Estimated by a model fitted to DFT

Pnma TiSi(210) on Cmcm CsCuO(100)
functional: estimated r2SCAN+rVV10
remark: this method failed a lab check: work of separation
work per unit area to separate the interface into two free surfaces: 1.48 J m-2

Pna21 BiInO3(010) on Pnma SrHfO3(001)
functional: estimated r2SCAN+rVV10
work per unit area to separate the interface into two free surfaces: 2.61 J m-2

tantalum diboride (10-11)/germanium selenide (100) stack
functional: estimated r2SCAN+rVV10
remark: this method failed a lab check: work of separation
work per unit area to separate the interface into two free surfaces: 0.91 J m-2

YPt2(110)/gadolinium stannate (110) stack
functional: estimated r2SCAN+rVV10
remark: this method failed a lab check: work of separation
work per unit area to separate the interface into two free surfaces: 2.16 J m-2

HoRh(100)/Hf5Ge3(10-10) stack
functional: estimated r2SCAN+rVV10
work per unit area to separate the interface into two free surfaces: 4.54 J m-2

cobalt disilicide (111)/potassium hexafluorosilicate (111) stack
functional: estimated r2SCAN+rVV10
remark: this method failed a lab check: work of separation
work per unit area to separate the interface into two free surfaces: 0.35 J m-2

Hf2Te(001)/Cu3Au(100) stack
functional: estimated r2SCAN+rVV10
work per unit area to separate the interface into two free surfaces: 1.88 J m-2

hafnium dihydride (101)/titanium diboride (0001) stack
functional: estimated r2SCAN+rVV10
work per unit area to separate the interface into two free surfaces: 4.03 J m-2